Output of a DFT surrogate for possibly hypothetical materials:

We ran ML-HSE06 on triclinic Ni₂AgTeO₆ [P1, No. 1] and found that its high-frequency dielectric constant ε∞ is 5.87. When Bi2SiO5 [C2/c] is calculated with ML-r2SCAN, the high-frequency dielectric constant ε∞ is 4.56. We ran ML-r2SCAN+U on Ta3Al3Cu2Tc3O20 [Pm] and found that its predicted bandgap is 0.76 eV. We ran ML-r2SCAN on a neutral O vacancy in PrAsO4 [P21/c] (O-rich) and found that its ΔEf is 2.50 eV.